Values estimated by a neural network

1. Pm-3m TlBr(100) on F-43m BeS(100), fit 2: ML-r2SCAN+rVV10 (remark: this method failed a lab check) separation work 0.42 J/m^2
2. tetragonal Pr2InGe2(110) [P4/mbm]: ML-RPBE work function φ 3.23 eV
3. tetragonal NdYSc2O6 [P4_2mc]: ML-DFT-r2SCAN enthalpy of formation -3.79 eV per atom
4. Pt8Cu7Zn3 [Cmmm]: ML-vdW-DF-cx predicted E_g 0.00 eV